Estimates, from a fitted model

Columns: ML-estimated band gap [electron volts]; ML-estimated room-temperature thermal conductivity [W m⁻¹ K⁻¹]; ML-estimated high-frequency dielectric constant
Al0.51In1.49Se3 is 2.12 0.79 6.3
Cd0.8In2.1Ag0.1Se3.85S0.15 is 1.56 1.5 6.7
Ba0.9Ca0.1ZrS3 is 1.85 1.3 7.7
Sr2ZnSeS6 is 2.42 1.1 5.6
Sr3Tb2O5H2 [I4/mmm] is 3.83 2.2 4.06
InHg4AsI5 is 1.93 0.31 6.7
EuGd3O6 [R-3] is 3.87 3.7 3.88
Sm3SbTe3 is 0.57 1.2 11.8
CrB2Sr6O12 is 2.50 1.7 3.37
Li0.02Ni0.98Se is 0.21 9 15.9
Ta2SrP2O11 is 4.05 2.5 3.41
GaNaSi3O8 is 6.76 2.4 2.39
Cd0.02Ga0.8Sb0.98Te0.2 is 0.62 3.7 15.8
Cs2PtS2 is 1.91 1.3 5.1
BiLa2O3F3 is 3.79 1.7 3.97
AgYSrS3 [Cmcm] is 2.75 1.4 5.8